Estimates for ideal, clean interfaces

Au(111) on a Gd2BiO2(101) substrate | surrogate r²SCAN+rVV10 | work of separation 1.26 J/m²
Ga(001) on a NaF(100) substrate | surrogate r²SCAN+rVV10 (remark: this method failed a lab check: work of separation) | work of separation 0.31 J/m²
ScSi(111) on a MgF2(100) substrate | surrogate r²SCAN+rVV10 (remark: this method failed a lab check: work of separation) | work of separation 0.66 J/m²
monoclinic BiVO4(010) on a Ba3SiO5(001) substrate | surrogate r²SCAN+rVV10 | work of separation 1.3 J/m²
NbRu(110) on a HfMo2(100) substrate | surrogate r²SCAN+rVV10 | work of separation 5.08 J/m²
TaB(111) on a LiF(100) substrate | surrogate r²SCAN+rVV10 (remark: this method failed a lab check: work of separation) | work of separation 0.71 J/m²
YCo5(0001) on a CsAu(110) substrate | surrogate r²SCAN+rVV10 (remark: this method failed a lab check: work of separation) | work of separation 1.49 J/m²
NbRu(110) on a NdTe(100) substrate | surrogate r²SCAN+rVV10 | work of separation 2.31 J/m²
ZrGe2(010) on a RuSi(100) substrate | surrogate r²SCAN+rVV10 (remark: this method failed a lab check: work of separation) | work of separation 3.12 J/m²
MgPd(100) on a tetragonal MoO2(001) substrate | surrogate r²SCAN+rVV10 | work of separation 2.1 J/m²
LaTe(100) on a TiRu(100) substrate | surrogate r²SCAN+rVV10 | work of separation 2.63 J/m²
AgLaOS(001) on a BaWO4(001) substrate | surrogate r²SCAN+rVV10 | work of separation 0.67 J/m²
Zn(0001) on a tetragonal HfO2(101) substrate | surrogate r²SCAN+rVV10 (remark: this method failed a lab check: work of separation) | work of separation 0.58 J/m²
LaCuOS(001) on an InGaAs2(001) [zincblende (100)] substrate | surrogate r²SCAN+rVV10 | work of separation 1.46 J/m²
P63/mmc Ta2AlC(0001) on Pm-3m TbHg(111) | surrogate r²SCAN+rVV10 | work of separation 3.33 J/m²
Pd2Si(0001) on a Sr2Ru3O10(100) substrate | surrogate r²SCAN+rVV10 | work of separation 1.88 J/m²
I-43d Y2C3(100) on Im-3m W(110) | surrogate r²SCAN+rVV10 | work of separation 3.16 J/m²
P6/mmm NbB2(10-11) on P212121 BaSiO3(001) | surrogate r²SCAN+rVV10 (remark: this method failed a lab check: work of separation) | work of separation 0.88 J/m²
InGaP2(112) [zincblende (110)] on a cubic La2O3(110) substrate | surrogate r²SCAN+rVV10 | work of separation 1.43 J/m²
R-3m NaInSe2(10-14) on Fm-3m NaF(100) | surrogate r²SCAN+rVV10 | work of separation 0.31 J/m²
Sc5Si3(0001) on a Ni2In3(0001) substrate | surrogate r²SCAN+rVV10 | work of separation 2.93 J/m²
Ag2BaSnSe4(010) on a K2PdCl4(100) substrate | surrogate r²SCAN+rVV10 | work of separation 0.2 J/m²
Mo5Si3(101) on a NbPd3(112) substrate | surrogate r²SCAN+rVV10 | work of separation 4.18 J/m²
Mo2N(001) (anti-anatase type) with a Pb(001) overlayer | surrogate r²SCAN+rVV10 (remark: this method has passed no lab check, and failed one on pairs that react) | work of separation 1.7 J/m²